Formula, Space group, Theory, Isochoric specific heat at 298 K [J/(g K)]
Sr2VS4, #2, ML-DFT-r2SCAN, 0.448